Estimated by a model fitted to DFT

compound, symmetry, case, functional, result
c-In2O3, -, Li_In-Sn_In pair, ML-HSE06, binding energy at E_F = mid-gap 0.87 eV
β-Ga2O3, -, nearest-neighbour configuration of Mo on the Ga sublattice and substitutional As on the Ga site, ML-predicted HSE06, energy released by the reaction As_Ga(+2) + Mo_Ga(+1) → As_Ga–Mo_Ga(+3) -0.6 eV
θ-Al2O3, -, complex of a Ta_Al substitution and a tellurium atom occupying an oxygen site, ML-HSE06, binding energy for Ta_Al(+2) + Te_O(+2) → Ta_Al–Te_O(+4) -1.09 eV
rhombohedral LaAlO3, -, Zn on the Al sublattice in the first coordination shell of a vacancy on the Al sublattice, ML-estimated HSE06, neutral complex dissociation energy 0.5 eV
2H-WSe2, -, substitutional Lu on the W sublattice paired with a Re_W substitution, ML-HSE06, charge-neutral pair binding energy 1.37 eV
rutile SnO2, P42/mnm, gallium on the oxygen site next to phosphorus on the oxygen site, estimated HSE06, pair binding energy at total charge +4 1.46 eV
quartz (SiO2), P3221, Cd on Si's site next to Sc on Si's site, surrogate HSE06, binding energy (positive if they attract) (Cd_Si(0) + Sc_Si(-1) → Cd_Si–Sc_Si(-1)) 1.08 eV
HfZrO4, Pc, "Hf atom occupying an O site paired with Ta at a Hf site, an ordered alloy", ML-HSE06, "energy lowering upon pairing, Hf_O(-2) + Ta_Hf(-2) → Hf_O–Ta_Hf(-4) 1.83 eV"
zinc-blende GaSb, -, Ca at a site normally held by Ga immediately neighbouring a single Mn interstitial, ML-HSE06, binding energy for all-neutral constituents 0.94 eV
diamond-cubic Ge, -, one La atom in place of a host Ge atom with a single H interstitial as its nearest neighbour, ML-predicted HSE06, energy gain upon La_Ge(-1) + H_i(+1) → La_Ge–H_i(0) 0.98 eV
rock-salt MgO, -, Sc on Mg's site next to interstitial H, ML-estimated HSE06, "energy lowering upon pairing, Sc_Mg(+1) + H_i(-1) → Sc_Mg–H_i(0) 1.13 eV"
monoclinic HfO2, P21/c, Ag on Hf's site next to interstitial H, ML-estimated HSE06, binding energy (Fermi level at the conduction band's bottom) -0.22 eV